Surrogate-model predictions for materials that may not exist (not first-principles results).

Task: estimate the ML-GGA-PBEsol result for KGePb (space group Cm).
Answer: bulk modulus 20.3 GPa

Q: What does ML-r²SCAN give for La$_6$RhIr$_3$ (space group P2$_1$/m, no. 11)?
A: The bulk modulus is 56 GPa.

Task: estimate the ML-r2SCAN+rVV10 result for Ga$_2$Se$_5$ (space group I4/m, no. 87) (remark: without LO-TO splitting).
Answer: highest zone-center phonon frequency 292 cm-1

Q: What does ML-r2SCAN+rVV10 with HSE06 band edges give for the scheelite-structured calcium tungstate (112)–iron (110) interface?
A: The electron barrier is 1.21 eV.

Q: What does ML-r2SCAN+rVV10 with HSE06 band edges give for cubic cobalt monosilicide (100) on top of tetragonal silver aluminum selenide (101) (remark: this method failed a lab check)?
A: The electron barrier is 1.05 eV.

Task: estimate the ML-HSE result for BaRh$_2$O$_4$ (space group P3$_2$21, no. 154).
Answer: electronic permittivity 5.89

Task: estimate the ML-r²SCAN result for yttrium scandate (YScO$_3$) (space group R3c, no. 161) (remark: without LO-TO splitting).
Answer: highest zone-center phonon frequency 649 cm-1

Q: What does ML-DD-RSH-CAM give for Ge on Sb's site in Sb2Te3 (space group R-3m) (remark: further charges may be stable)?
A: The transition level above valence band (0/-1) is 0.00 eV.

Task: estimate the ML-r2SCAN+rVV10 with HSE06 band edges result for Pnma GeS(100) on F-43m GaP(110), fit 2.
Answer: valence offset (film less substrate) 0.17 eV

Task: estimate the ML-r²SCAN result for F in Ni at 650 K.
Answer: free energy of segregation to grain boundaries -1.45 eV

Task: estimate the ML-DD-RSH-CAM result for H at an interstitial site in lithium ditungstate (Li$_2$W$_2$O$_7$) (space group P$\bar{1}$, no. 2) (remark: further charges may be stable).
Answer: transition level above valence band (+1/0) 4.67 eV

Task: estimate the ML-r²SCAN result for VCuSi (space group P4/nmm, no. 129).
Answer: shear modulus 86 GPa

Task: estimate the ML-HSE result for MnRuSb2O8 (space group Cmmm).
Answer: predicted band gap 1.51 eV

Task: estimate the ML-r2SCAN+rVV10 result for Li$_3$Al$_5$H$_2$O$_{10}$ (space group I$\bar{4}$2d, no. 122) (temperature: 300).
Answer: mean lattice thermal conductivity with one isotope of each element at 300 K by the Boltzmann equation in r2SCAN 14.5 W/(m K)

Q: What does ML-HSE give for sodium magnesium hydride (NaMgH$_3$) (space group P6$_3$/mmc, no. 194)?
A: The predicted band gap is 3.79 eV.

Task: estimate the ML-r2SCAN+rVV10 with HSE06 band edges result for RuAl(110) on LiCl(001) (rock salt structure).
Answer: electron barrier 3.77 eV